A fitted model's guesses for possibly hypothetical materials (not simulated directly)

Crystal; Symmetry; Case; Method; Remark; Result
Ce3BiTe2; P-3m1; -; ML-r²SCAN; -; shear modulus μ 28.3 GPa
ZnP; Pbca; zinc vacancy; ML-HSE; further charges may be stable; acceptor ionization energy (0/-1) 0.02 eV
BeTe(110) contacted by Rh2P; -; -; ML-r²SCAN; -; interface energy 1.08 J/m^2
Cs2Lu2AlP3O12; P213; -; ML-r2SCAN+rVV10; -; predicted electronic band gap 4.82 eV
P-3m1 SrMg2Bi2(10-11) on P4mm BaTiO3(110), fit 3; -; -; ML-r2SCAN+rVV10; this method failed a lab check; ideal work of separation (W_sep) 0.94 J/m^2
amorphous Co94Zr6 oxide; -; -; ML-r2SCAN+rVV10; a learned potential made the glass; formation energy per atom -1.71 eV atom⁻¹
FeLuTlO3; Cm; -; ML-r2SCAN+U; -; electron band mass 0.52 m₀
Bi7Hg2Sn3Sb4; Pm; -; ML-r2SCAN+rVV10; -; predicted electronic band gap 0.00 eV
ordered Sr2Mg0.5Zn0.5Ge2O7; P1; -; ML-r2SCAN+rVV10; -; effective mass of a hole (m*_h) 7.3 m₀
tetragonal SnO2(100)/tetragonal BPO4(100) junction; -; -; ML-r2SCAN+rVV10 with HSE06 band edges; -; ΔE_v (SnO2 relative to BPO4) 1.16 eV
RaPdSi; Pnma; -; ML-r²SCAN; -; heat of formation -0.59 eV atom⁻¹
ZnSe2O5; Pbcn; -; ML-r²SCAN; -; static dielectric constant 11.0